The ML-estimated volume per atom of InPt₂ is 16.83 Å³/atom at ambient temperature.